Crystal; Symmetry; Case; Functional; Remark; Result
F-43m InAs(100) on Fm-3m HoAs(100); -; -; ML-r2SCAN+rVV10; this method failed a lab check; interface separation energy 1.00 J m-2
Sn₆TiHfO₁₆; #2; oxygen diffusion via vacancies, ion charge: -2, path: the easiest; ML-r2SCAN on a learned potential's paths; -; activation energy for migration 1.29 eV
AlₓGa₁₋ₓAs (x = 0.5)–AlAs heterointerface, strained to InP (001); -; -; ML-HSE06+SOC; this method failed a lab check; conduction-band offset (second layer minus the first layer) -0.11 eV
WTa₂Hf₁₃C₉N₇; #123; (110) face; ML-r2SCAN meta-GGA; -; E_vac − E_F 3.07 eV
Rh₂PtV₆NbTi₃; #38; -; ML-r2SCAN meta-GGA; -; modulus of rigidity 88 GPa
ScZrF7; Imm2; -; ML-HSE06 hybrid DFT; -; estimated E_g 7.95 eV
crystalline PtC on top of a-HfSiO₄; -; -; ML-r2SCAN meta-GGA; "a learned potential made the glass; this method failed a lab check"; effective work function 5.02 eV
CaBa₂; #87; -; ML-r2SCAN meta-GGA; -; unscreened plasma frequency ω_p from the r²SCAN functional 1.70 eV
Na(110) on Sr-ended SrZrO3(010) (orthorhombic perovskite structure); -; -; ML-r2SCAN+rVV10 with HSE06 band edges; -; n-type Schottky barrier 1.29 eV
TaSi₂N₄; #187; -; ML-r2SCAN meta-GGA; -; average linear thermal expansion coefficient at 300 K 5.5 ×10⁻⁶ K⁻¹
non-crystalline Ga₀.₄As₀.₃₅Se₀.₂₅; -; -; ML-r2SCAN+rVV10; a learned potential made the glass; density ρ 5.00 g/cm3
PaSr₂S₄; #55; zirconium dopant on a protactinium site (Zr_Pa), at the chemical potential limit most favorable to the defect; ML-r2SCAN with HSE06 band edges; further charges may be stable; defect formation energy at mid-gap 0.42 eV